Compound	Space group	System	Method	Remark	Result
Zr8Mn8SiGe7	I4/mmm	Mn and Zr on each other's sites, charge: 0	ML-r2SCAN meta-GGA	-	antisite pair formation energy (nearby sites) 1.37 eV
Ag₆ErO₁₁V	No. 42	-	ML-HSE06 hybrid DFT	4f levels left out	predicted band gap E<sub>g</sub> 0.04 eV
C<sub>10</sub>H<sub>13</sub>O<sub>11</sub>Pr	P-1, triclinic	-	ML-r2SCAN+rVV10	-	m<sub>h</sub>* 8.9 mₑ
Ru solute in Ni at 650 K	-	-	ML-r2SCAN meta-GGA	-	GB segregation free energy -0.23 eV
amorphous Ta<sub>23.7</sub>Nb<sub>4.9</sub>O<sub>71.4</sub>	-	-	ML-r2SCAN meta-GGA	a learned potential made the glass	ε<sub>s</sub> 20.2
Ca2Lu2O2S3	Pn-3m	-	ML-r2SCAN meta-GGA	-	r2SCAN high-frequency relative permittivity 4.94
ScInO3	Pna21	neutral O vacancy, O-rich	ML-r2SCAN meta-GGA	-	formation energy E<sub>f</sub> 4.65 eV
β-Al<sub>0.25</sub>In<sub>0.25</sub>Ga<sub>1.5</sub>O<sub>3</sub>/β-(Al<sub>0.25</sub>Ga<sub>0.75</sub>)<sub>2</sub>O<sub>3</sub> heterojunction, (−201) orientation, at the in-plane lattice constant of β-Al<sub>0.75</sub>Ga<sub>1.25</sub>O<sub>3</sub>	-	-	an ML model of a dielectric-dependent hybrid + spin-orbit coupling	this method failed a lab check	ΔE<sub>c</sub> (β-Al<sub>0.5</sub>Ga<sub>1.5</sub>O<sub>3</sub> relative to β-Al<sub>0.25</sub>In<sub>0.25</sub>Ga<sub>1.5</sub>O<sub>3</sub>) 0.29 eV
In<sub>2</sub>Pr<sub>2</sub>BaO<sub>7</sub>	P4<sub>2</sub>/mnm, tetragonal	indium vacancy	ML-r2SCAN with HSE06 band edges	further charges may be stable; 4f levels left out	(+1/0) defect level above the top of the valence band 0.97 eV
amorphous Ba<sub>0.8</sub>Hf<sub>0.2</sub>O<sub>1.2</sub>–GaN interface	-	-	ML-r2SCAN with hybrid band edges	a learned potential made the glass; this method failed a lab check	conduction-band offset ΔE<sub>c</sub> (Ba<sub>0.8</sub>Hf<sub>0.2</sub>O<sub>1.2</sub> relative to GaN) 1.17 eV
scandium	Im-3m, cubic	iron dissolved at low concentration	ML-r2SCAN meta-GGA	-	dissolution energy from the elemental solute 0.59 eV
KC<sub>2</sub>O<sub>3</sub>N<sub>2</sub>H<sub>3</sub>	P2<sub>1</sub>/m, monoclinic	-	ML-r2SCAN meta-GGA	without LO-TO splitting	ω<sub>max</sub>(Γ) 3504 1/cm
In<sub>7</sub>La<sub>2</sub>	P-3m1, trigonal	-	ML-r2SCAN meta-GGA	-	predicted band gap E<sub>g</sub> 0.00 eV
Ti<sub>2</sub>YbNaO<sub>6</sub>	Pmn2<sub>1</sub>, orthorhombic	-	ML-r2SCANh	without LO-TO splitting	ω<sub>max</sub>(Γ) 824 1/cm
amorphous Zn57Al37Sn6 oxide	-	-	ML-r2SCAN+rVV10	a learned potential made the glass	Young's modulus 110 GPa
Ce<sub>2</sub>SiS<sub>5</sub>	P2<sub>1</sub>/c, monoclinic	sulfur-on-silicon antisite	ML-r2SCAN+rVV10 with HSE06 band edges	further charges may be stable	(0/-1) defect level above the top of the valence band 1.58 eV
stack with a mixed oxide of beryllium (50%) and tungsten (50%) between amorphous SiO<sub>2</sub> and amorphous HfO<sub>2</sub>	-	-	ML-r2SCAN meta-GGA	a learned potential made the glass; this method failed a lab check; the HfO2 is largely crystalline	V<sub>t</sub> shift 0.010 V
BiRb<sub>2</sub>F<sub>6</sub>	Pmn2<sub>1</sub>, orthorhombic	-	ML-r2SCAN meta-GGA	-	conduction-band effective mass 1.97 mₑ
GaPdAgF<sub>6</sub>	P4<sub>2</sub>nm, tetragonal	-	ML-r2SCAN meta-GGA	-	G-modulus 17.7 GPa
Mg<sub>12</sub>K<sub>4</sub>Ge<sub>2</sub>Te<sub>14</sub>Se<sub>3</sub>	P-1, triclinic	-	ML-r2SCAN+rVV10	-	m<sub>h</sub>* 2.52 mₑ
amorphous iron-zirconium-boron (81 at.% Fe, 8 at.% Zr and 11 at.% B)	-	-	ML-r2SCAN meta-GGA	a learned potential made the glass	density 7.40 g cm⁻³
amorphous Sn<sub>0.9</sub>Hf<sub>0.1</sub>O<sub>1.22</sub>N<sub>0.52</sub>–GaN interface	-	-	ML-r2SCAN with hybrid band edges	a learned potential made the glass; this method failed a lab check	conduction-band offset ΔE<sub>c</sub> (Sn<sub>0.9</sub>Hf<sub>0.1</sub>O<sub>1.22</sub>N<sub>0.52</sub> relative to GaN) -0.66 eV
amorphous Ge24Si76	-	-	ML-r2SCAN+D3	a learned potential made the glass	predicted bandgap without tail states 1.71 eV
amorphous Sn<sub>0.8</sub>Ta<sub>0.2</sub>O<sub>2.1</sub>–4H-SiC interface	-	-	ML-r2SCAN with hybrid band edges	a learned potential made the glass; this method failed a lab check	conduction-band offset ΔE<sub>c</sub> (Sn<sub>0.8</sub>Ta<sub>0.2</sub>O<sub>2.1</sub> relative to 4H-SiC) -1.39 eV
ZnCdSe (Zn content 31.25%)/ZnTe heterojunction, (110) orientation, at the in-plane lattice constant of GaSb	-	-	ML-HSE06 + spin-orbit coupling	this method failed a lab check	ΔE<sub>c</sub> (ZnTe relative to Zn<sub>0.3125</sub>Cd<sub>0.6875</sub>Se) 1.32 eV
IrGa on GaN(10-10)	-	-	ML-r2SCAN with HSE06 band edges	this method failed a lab check	electron Schottky barrier 1.05 eV
Hg solute in Ag at 400 K	-	-	ML-r2SCAN meta-GGA	-	GB segregation free energy -0.15 eV
R-3m B6O(10-11) on P21/c Ca3WO6(10-1)	-	-	ML-r2SCAN+rVV10 with HSE06 band edges	-	ΔE<sub>v</sub> (B<sub>6</sub>O relative to Ca<sub>3</sub>WO<sub>6</sub>) 2.68 eV
MgIr<sub>2</sub>/CdZnTe<sub>2</sub> (110) stack	-	-	ML-r2SCAN with HSE06 band edges	this method failed a lab check	electron Schottky barrier 0.43 eV
calcium metaniobate	Pc, monoclinic	-	ML-r2SCAN+U	-	conduction-band effective mass 1.71 mₑ
W3AsO7	P-1	-	ML-r2SCAN meta-GGA	-	incompressibility 141 GPa
amorphous Te<sub>19.8</sub>Al<sub>16.2</sub>O<sub>64</sub>	-	-	an ML model of a learned potential	-	density 4.02 g cm⁻³